To the reader: each result here is what a machine-learned model estimates the named functional would give, not a calculation or measurement. Some random noise has been added.

With ML-HSE06, the pair binding energy (energy of the isolated neutral defects minus that of the neutral pair) for interstitial Co and the In_Si substitutional defect on neighbouring sites in SiGe is 1.3 eV.
Question: For substitutional Sn on the Si site at the interface between Sc5Sn3 (relaxed from COD 8104090) and Si(001) (remark: an idealized interface), what is the energy of segregation (dopant at the optimal interface site minus dopant in the semiconductor) in ML-r2SCAN? Answer: -1.0 eV.
Note that the ML-r2SCAN segregation energy per atom (most stable interface position minus a position inside the semiconductor) for an interstitial Au atom in the interfacial region of amorphous Hf0.7Ga0.3O1.85/SiGe3(001) (remark: an idealized interface; a learned potential made the glass) is -1.1 eV.
The ML-r2SCAN result for the interfacial segregation energy of a single Cl interstitial where Y2Au meets Si(001) (remark: an idealized interface) is about -5.9 eV.
The ML-HSE06 functional places the binding energy (cost of moving the two defects far apart, all species neutral) for substitutional Ru on the Te site immediately neighbouring the V_Mo defect in monolayer MoTe2 at 2.5 eV.
The ML-HSE06 functional places the trapping energy (energy released when the neutral cluster binds one more neutral interstitial) for Pt at an interstitial site trapped by a vacant site bordered by one P in substitutional positions in Ge (Fd-3m) at 4.2 eV.
In the ML-HSE06 description of a complex of a single Cu atom replacing Si and interstitial F at nearest-neighbour separation in Si2N2O (remark: all defects neutral), the defect-defect binding energy is 1.87 eV.
The ML-r2SCAN data give the dopant segregation energy (positive if the dopant prefers the semiconductor interior to every interface site) for the N_Si substitutional defect at an interface site in the Na/SiGe(110) stack (remark: an idealized interface) as about -2.3 eV.
If ML-HSE06 is used for Mo on the Y sublattice with a single S atom replacing O as its nearest neighbour in Y2O3, the resulting binding energy (cost of moving the two defects far apart, all species neutral) is 1.2 eV.
The ML-r2SCAN number for the interface segregation energy of the Fe_i defect at the interface that Si(111) forms with Pd2Ge (remark: an idealized interface) is -1.6 eV.
The pair binding energy obtained with ML-HSE06 for Au at an interstitial site and one Pt atom in an interstitial position side by side in zircon, ZrSiO4 (remark: all defects neutral) is 3.5 eV.
We consider Au occupying one Si site with substitutional W on the Si site as its nearest neighbour in silicon, for which the ML-HSE06 association energy (energy released on pairing, with all species neutral) is 0.84 eV.
Modelling the 1NN complex of a single C interstitial with substitutional Br on the Ge site in Ge with ML-HSE06, one finds that the pair binding energy (energy of the isolated neutral defects minus that of the neutral pair) is 1.9 eV.
Modelling the nearest-neighbour configuration of a single As atom replacing B and an extra Cl atom between lattice sites in BN (F-43m) with ML-HSE06, one finds that the association energy (energy released on pairing, with all species neutral) is 3.7 eV.
This section concerns the first-neighbour pair formed by the Hf-on-Ce substitution and the Ga_Ce substitutional defect in CeO2 (Fm-3m), whose binding energy (energy released when two neutral defects form a neutral pair) in ML-HSE06 is 0.62 eV.
The pair binding energy (neutral charge states, negative if unbound) for the Zn interstitial adjacent to the Nb-on-Si substitution in SiGe, ordered as zinc blende (the real alloy is random), according to ML-HSE06, is 3.0 eV.
